hexagonal Tb2Co7B3 in P6/mmm, hexagonal | ML-DFT-r2SCAN | formation energy from the elements -0.3 eV/atom
InP(100) contacted by IrSn2 | ML-r2SCAN with HSE06 band edges (remark: this method failed a lab check) | electron Schottky barrier 0.4 eV
(012) orthorhombic LaMg3InAs4 surface in Pnma, orthorhombic | an ML model of the study of adsorption in HSE06+D4 (starting from r2SCAN's structures) | HSE06-D4 adsorption energy of CO -0.5 eV
amorphous GaSiTeSe (atomic ratio Ga:Si:Te:Se = 21:14:27:38) | ML-r2SCAN with HSE06's shift (remark: a learned potential made the glass; this method failed a lab check) | predicted Tauc band gap 1.4 eV
orthorhombic La3WC3 in Cmcm, orthorhombic | ML-DFT-r2SCAN | bare plasma frequency ω_pl 2.2 eV
NiAl(110) in contact with TiO2(001) (anatase structure) | ML-r2SCAN+rVV10 (remark: this method failed a lab check) | interfacial work of separation 1.2 J m-2
CaCO3·6H2O in C2/c | ML-r2SCAN+rVV10 | hole mass 18 m_e
(12-1) monoclinic Cu2ScAlO4 surface in C2/c, monoclinic | ML-DFT-r2SCAN | γ_surf 1.0 J m-2
amorphous Si95Ga5 oxynitride with 25% N | ML-r2SCAN with HSE06's shift (remark: a learned potential made the glass; this method failed a lab check) | predicted Tauc band gap 5.4 eV
Sr(001) on Si-ended W5Si3(110) (W5Si3 structure) | ML-r2SCAN+rVV10 (remark: this method failed a lab check) | interfacial work of separation 1.8 J m-2
ZnSe(110) deposited on CuAl(001) | ML-r2SCAN+rVV10 (remark: this method failed a lab check) | interfacial work of separation 1.2 J m-2
rhombohedral Sb in R-3m, rhombohedral, dilute-limit In incorporation | ML-r2SCAN+rVV10 | solution energy relative to the elemental solute 0.1 eV